At the ML-vdW-DF3-opt2 level, NaLi₂La₉Ge₃Te₆Se₃ (C2/c) shows a predicted band gap E_g of 0.00 eV.